Surrogate-model predictions for materials that may not exist.

compound & symmetry & functional & remark & top zone-centre optical mode [cm⁻¹] \\
\hline
InAl4S7 & Pmn21 & ML-r²SCAN & without LO-TO splitting & 525 \\
Hf4ZrRhO & Cm & ML-r²SCAN & without LO-TO splitting & 393 \\
CaV8O16 & P-1 & ML-PBEsol+U & without LO-TO splitting & 773 \\
ThZr2O6 & Pbcn & ML-HSE & without LO-TO splitting & 758 \\
Ca2TaO3N & P2/m & ML-r²SCAN & without LO-TO splitting & 865 \\
Al5Zn2Cu3Si3P6S8 & C222_1 & ML-r²SCANh & without LO-TO splitting & 549 \\
ordered In0.8Ga0.2N & I-4 & ML-r²SCAN & without LO-TO splitting & 606 \\
Ag2FeF5 & C2/m & ML-r²SCAN+U & without LO-TO splitting & 536 \\